A fitted model's guesses for materials that may not exist

Task: estimate the ML-HSE06 hybrid DFT result for FeNbO₆Os [P3̄1c].
Answer: predicted least direct gap 1.43 eV

Q: What does ML-r2SCAN0 give for Cd₂Cl₈LiNa₃ [C2]?
A: The predicted least direct gap is 6.63 eV.